ML-r²SCAN gives ErRuTl (P-62m) (remark: 4f moments left out) a transport spin polarization of 10 %.

ML-r²SCAN predicts that Ti4Mn8ZnCo3Pt2 (F-43m) has a transport spin polarization of 27 %.

ML-r²SCAN gives Al3Ga2Fe30Ge5 (P-6) a transport spin polarization of 74 %.

ML-r²SCAN predicts that V<sub>5</sub>Cr<sub>4</sub>Ni (P4/mmm) has a transport spin polarization of -14 %.

ML-r²SCAN gives ScZr2Ir4Zn (R-3m) a transport spin polarization of 56 %.

ML-r²SCAN gives RuSn3Cr8S16 (R3m) a transport spin polarization of 74 %.

ML-r²SCAN gives DyCo2B5Pt6 (R-3m) (remark: 4f moments left out) a transport spin polarization of 10 %.

ML-r2SCAN+rVV10 gives RbPdPuS<sub>3</sub> (P2<sub>1</sub>/m) a transport spin polarization of 54 %.

ML-r²SCAN gives Nb6Ru6N (Fd-3m) a transport spin polarization of 3 %.

ML-r²SCAN gives Ra2Fe17H3 (R-3m) a transport spin polarization of 69 %.

ML-r²SCAN predicts that La<sub>2</sub>Fe<sub>8</sub>Ge<sub>2</sub>Ir<sub>3</sub>W<sub>3</sub> (Pc) has a transport spin polarization of 17 %.

ML-r²SCAN predicts that Mo<sub>2</sub>MnNiIr<sub>2</sub>Sn<sub>2</sub> (C2/m) has a transport spin polarization of 8 %.

ML-r²SCAN gives Y5Zr4Mn4 (I4/m) a transport spin polarization of 14 %.

ML-r²SCAN gives CeAuPH (P-3m1) a transport spin polarization of 8 %.

ML-r2SCAN+U gives Zn3Cr3O8 (R-3m) a transport spin polarization of 100 %.

ML-r2SCAN+rVV10 gives Rb<sub>2</sub>Co<sub>2</sub>MnS<sub>4</sub> (C2/m) a transport spin polarization of 8 %.

ML-r²SCAN gives HfVTa (I4/mmm) a transport spin polarization of 3 %.

ML-r²SCAN gives CoNiRhPt (Pmmm) a transport spin polarization of 26 %.

ML-r²SCAN gives Fe<sub>4</sub>GaGe (Pmc2<sub>1</sub>) a transport spin polarization of 74 %.

ML-r²SCAN predicts that ZnIr<sub>2</sub> (Pmn2<sub>1</sub>) has a transport spin polarization of 10 %.

ML-r²SCAN predicts that Zn<sub>3</sub>Cu<sub>2</sub>Te<sub>15</sub>Pt<sub>4</sub> (I4/mcm) has a transport spin polarization of 12 %.

ML-r²SCAN gives Ti<sub>2</sub>Al<sub>2</sub>In<sub>3</sub>Ru<sub>4</sub> (R-3m) a transport spin polarization of 10 %.

ML-r²SCAN gives CuNi<sub>2</sub>Ir<sub>3</sub> (C2/m) a transport spin polarization of 4 %.

ML-r²SCAN predicts that Ce<sub>2</sub>AgP<sub>2</sub>N (C2/m) has a transport spin polarization of 19 %.